Surrogate-model predictions

Calculations on a bcc W(110)/BaSiF6(10-10) junction with ML-r2SCAN+rVV10 (remark: this method failed a lab check: work of separation) yield a work of separation of 0.39 J/m².

Calculations on a V2AlC(0001)/Ta5Si3(101) junction with ML-r2SCAN+rVV10 yield a work of separation of 5.19 J/m².

Calculations on Rh(111) on B-terminated Ta2B(001) with ML-r2SCAN+rVV10 (remark: this method has passed no lab check, and failed one on pairs that react) yield a work of separation of 5.31 J/m².

Calculations on an Ir2P(100)/Co2MnSi(211) junction with ML-r2SCAN+rVV10 yield a work of separation of 4.79 J/m².